# Learned estimates of DFT results (not simulated directly)

Calculations on hexagonal As<sub>2</sub>MnO<sub>6</sub> [#193] (for T = 300 K) with ML-DFT (r2SCAN) yield a κ<sub>lat</sub> without phonon-isotope scattering of 14.1 W/m-K.
With ML-r2SCAN+rVV10, we obtain for C10H8N6 [P21/c] an isotopically pure average lattice thermal conductivity at 300 K (r2SCAN, BTE) of 1.90 W/m-K.
With ML-DFT (r2SCAN), we obtain for orthorhombic Al<sub>2</sub>CS [#26] an isotopically pure average lattice thermal conductivity at 300 K (r2SCAN, BTE) of 69 W/m-K.
Calculations on Sb2MgO6 [P-31m] (at 300 K) with ML-DFT (r2SCAN) yield a κ<sub>lat</sub> without phonon-isotope scattering of 13.7 W/m-K.
With ML-DFT (r2SCAN), we obtain for trigonal MgS<sub>6</sub>SnTe [#163] (for T = 300 K) a κ<sub>lat</sub> without phonon-isotope scattering of 4.4 W/m-K.
Calculations on cubic Be<sub>3</sub>Se<sub>4</sub>Zn [#215] with ML-r2SCAN+rVV10 yield an isotopically pure average lattice thermal conductivity at 300 K (r2SCAN, BTE) of 35 W/m-K.
With ML-r2SCAN+rVV10, we obtain for InAsSe3 [Pnma] (temperature: 300) an isotopically pure average lattice thermal conductivity at 300 K (r2SCAN, BTE) of 1.34 W/m-K.
With ML-DFT (r2SCAN), we obtain for rhombohedral MoO<sub>6</sub>Sr<sub>3</sub> [#148] (for T = 300 K) a κ<sub>lat</sub> without phonon-isotope scattering of 5.3 W/m-K.
Calculations on Sn7Ac4Se13 [P1] with ML-r2SCAN+rVV10 yield an isotopically pure average lattice thermal conductivity at 300 K (r2SCAN, BTE) of 0.55 W/m-K.
Calculations on Cs3LiS2 [P21/m] (temperature: 300) with ML-r2SCAN+rVV10 yield an isotopically pure average lattice thermal conductivity at 300 K (r2SCAN, BTE) of 0.59 W/m-K.
With ML-r2SCAN+rVV10, we obtain for triclinic Cl<sub>3</sub>CuGaI [#1] an isotopically pure average lattice thermal conductivity at 300 K (r2SCAN, BTE) of 0.77 W/m-K.
Calculations on orthorhombic As<sub>2</sub>Rb<sub>2</sub>V [#72] (for T = 300 K) with ML-r2SCAN+rVV10 yield a κ<sub>lat</sub> without phonon-isotope scattering of 1.47 W/m-K.
Calculations on Ac(OH)2Br [P21/m] with ML-DFT (r2SCAN) yield an isotopically pure average lattice thermal conductivity at 300 K (r2SCAN, BTE) of 2.74 W/m-K.
With ML-DFT (r2SCAN), we obtain for Ru2TeSe3 [Pm] (at 300 K) a κ<sub>lat</sub> without phonon-isotope scattering of 17.3 W/m-K.
With ML-r2SCAN+rVV10, we obtain for monoclinic Na<sub>2</sub>S<sub>3</sub>Ti [#12] an isotopically pure average lattice thermal conductivity at 300 K (r2SCAN, BTE) of 1.96 W/m-K.
Calculations on orthorhombic AuCrCuF<sub>11</sub>Ni [#25] (for T = 300 K) with ML-r2SCAN+U yield a κ<sub>lat</sub> without phonon-isotope scattering of 2.57 W/m-K.